Properties predicted by machine learning for possibly hypothetical materials (not calculations):

| Compound | Symmetry | Case | Method | Ionization potential [eV] |
|---|---|---|---|---|
| ZrGeO$_3$(3-1-24) surface | R-3 | - | ML-r2SCAN+rVV10 | 5.63 |
| SnLi$_2$P$_2$(101) surface | I-42d | - | ML-DFT-r2SCAN | 4.34 |
| ZrSr$_3$Se$_5$(120) surface | Pnma | - | ML-DFT-r2SCAN | 4.48 |
| Na$_8$SrH$_6$PbCl$_6$(011) surface | P-1 | - | ML-r2SCAN+rVV10 | 5.35 |
| alpha-lead tetragermanate(10-10) surface | - | - | ML-DFT-r2SCAN | 7.37 |
| Fe$_2$Ge$_3$Rh$_2$O$_{12}$(001) surface | C2/m | - | ML-DFT-r2SCAN | 6.10 |
| AlGaAsP(11-20) surface | R3m | - | ML-DFT-r2SCAN | 5.54 |
| K2Ba3Nb2Re2O13 | Amm2 | (102) surface | ML-DFT-r2SCAN | 2.95 |
| Nb$_4$LaKO$_{12}$(110) surface | Pmn2$_1$ | - | ML-DFT-r2SCAN | 6.26 |
| Mo$_4$Nb$_2$O$_{17}$(100) surface | P-1 | - | ML-r2SCAN+rVV10 | 8.41 |
| FeBa$_3$N$_3$(011) surface | Pnma | - | ML-DFT-r2SCAN | 1.54 |
| YFeO3 | P-6 | (11-20) surface | ML-r2SCAN+U | 5.55 |